Learned estimates of DFT results for known or invented materials:

1. cubic PbSe (100) contacted by monoclinic Ta2Te3 (20-1): ML-r²SCAN+rVV10 with HSE06 band edges (remark: this method failed a lab check) Schottky barrier Φn 0.40 eV
2. Nb2MoCPd2 in Amm2, (001) slab: ML-GGA-PBEsol surface energy per unit area 2.01 J m-2
3. Sc2Sb in contact with SiGe (001): ML-r²SCAN with HSE06 band edges (remark: this method failed a lab check) Schottky barrier Φn 0.32 eV
4. Dy2SiO4Se in Pbcm, at a temperature of 300 K: ML-r2SCAN meta-GGA lattice thermal conductivity without isotope scattering 2.86 W/(m·K)